Learned estimates of DFT results for real and hypothetical materials (not simulated directly)

| formula | space group | functional | predicted Eg [eV] |
|---|---|---|---|
| Cs2HgSnTe4 | I-42m | ML-hybrid DFT (HSE06) | 1.36 |
| LiLuO4V | I-42m | ML-hybrid DFT (HSE06) | 2.86 |